Machine-learning estimates, not calculations

Compound	Space group	Case	Theory	Remark	Result
zinc-blende cadmium telluride	-	complex formed by C at the Te position and Sb at the Cd position	ML-estimated HSE06	-	binding energy for neutral defects (energy released on pairing) 1.53 eV
monoclinic hafnium dioxide	P2₁/c	complex formed by Cd at the Hf position and H at an interstitial site	estimated HSE06	-	binding energy for Cd_Hf¹⁻ + Hᵢ¹⁺ ⇌ (Cd_Hf-Hᵢ)⁰ (energy released on pairing) 0.74 eV
diamond cubic silicon	Fd3̄m	complex formed by a Si vacancy and Cu at an interstitial site	ML-HSE06	shallow levels aren't counted	E(1−/0) - E_VBM 0.66 eV
zircon (ZrSiO₄)	-	complex formed by C at the Si position and Se at the O position	estimated HSE06	-	binding energy for p-type limit, E_F = E_v (energy released on pairing) 1.51 eV
h-boron nitride	-	complex formed by C at the B position and vanadium at an interstitial site	ML-predicted HSE06	-	binding energy for p-type limit, E_F = E_v (energy released on pairing) -1.72 eV
4H-silicon carbide	-	H–vacancy pair moving on the C sublattice, singly negative	estimated r2SCAN	-	migration barrier 3.38 eV
wurtzite gallium(III) nitride	P6₃mc	complex formed by F at the N position and Ti at the Ga position	ML-HSE06	-	binding energy for neutral defects (energy released on pairing) 0.62 eV
C	Fd-3m	F on C's site next to Si on C's site	estimated HSE06	-	binding energy for F_C²⁻ + Si_C⁰ ⇌ (F_C-Si_C)²⁻ (energy released on pairing) 3.18 eV